Machine-learning estimates, not calculations

We ran ML-DFT-HSE06 on La on Ga's site next to interstitial vanadium (V, which isn't a vacancy) in zinc-blende GaAs (F-43m) (remark: shallow levels aren't counted) and found that its transition level above valence band (+2/+1) is 0.4 eV.
We ran estimated DFT-HSE06 on the F–C complex (F_N–C_Ga) in wurtzite GaN and found that its binding energy (positive if they attract) (between neutral defects) is 2.12 eV.
We ran ML-DFT-r2SCAN on interstitial Be diffusion in AlLaO3 (R-3c) (rhombohedral, +2 charge state) and found that its migration barrier is 1.3 eV.
We ran estimated DFT-HSE06 on the Sc–Ca complex (Sc_Ga–Ca_Ga) in β-Ga2O3 (C2/m) and found that its binding energy (positive if they attract) (between neutral defects) is 0.1 eV.
When Pt on Si's site next to Pt on Si's site in 4H-SiC (P63mc) is calculated with ML-DFT-HSE06, the binding energy (positive if they attract) (Pt_Si(-2) + Pt_Si(-1) → Pt_Si–Pt_Si(-3)) is -0.33 eV.
When Li migration by the vacancy mechanism in Al2O3 (R-3c) (corundum, on Al's site, paired with a vacancy of Al, charge -5) is calculated with ML-estimated DFT-r2SCAN, the migration barrier is 2.16 eV.
We ran ML-DFT-HSE06 on N on O's site next to Te on O's site in alpha-quartz SiO2 (P3221) (remark: shallow levels aren't counted) and found that its transition level above valence band (0/-1) is 4.11 eV.
When the F–Co complex (F_i–Co_i) in baddeleyite-type HfO2 is calculated with estimated DFT-HSE06 (remark: shallow levels aren't counted), the transition level above valence band (+2/+1) is 1.65 eV.
When the Cr–Cl complex (Cr_i–Cl_i) in diamond cubic Si is calculated with ML-predicted DFT-HSE06, the binding energy (positive if they attract) (between neutral defects) is 1.07 eV.
We ran surrogate DFT-HSE06 on the Zr–Mg complex (Zr_Si–Mg_Si) in β-N4Si3 and found that its binding energy (positive if they attract) (Mg_Si(-2) + Zr_Si(0) → Mg_Si–Zr_Si(-2)) is 0.06 eV.
We ran ML-estimated DFT-HSE06 on the Sc–Ga complex (Sc_Sn–Ga_Sn) in romarchite (OSn) (remark: shallow levels aren't counted) and found that its transition level above valence band (+1/0) is 0.01 eV.
We ran surrogate DFT-HSE06 on the vacancy–N complex (V_Si–N_O) in N2OSi2 (Cmc21) (remark: shallow levels aren't counted) and found that its transition level above valence band (-4/-5) is 5.34 eV.
We ran ML-estimated DFT-r2SCAN on interstitial Se diffusion in GeO2 (P3121) (α-quartz, +2 charge state) and found that its migration barrier is 0.99 eV.
We ran estimated DFT-r2SCAN on interstitial Cd diffusion in O3Y2 (Ia-3) (bixbyite, neutral) and found that its migration barrier is 0.6 eV.
We ran ML-DFT-HSE06 on the Y–Al complex (Y_Sn–Al_Sn) in rutile O2Sn (remark: shallow levels aren't counted) and found that its transition level above valence band (-1/-2) is 1.58 eV.
When Ba migration by the vacancy mechanism in Ru (P63/mmc) (hcp, on Ru's site, paired with a vacancy of Ru) is calculated with estimated DFT-r2SCAN, the migration barrier is 2.76 eV.